formula; functional; remark; work of separation [J/m²]
NaCl(100) on top of Ge3N4(10-10); ML-r2SCAN+rVV10; this method failed a lab check; 0.7
Tl(0001) on top of BeS(110); ML-r2SCAN+rVV10; this method failed a lab check; 0.3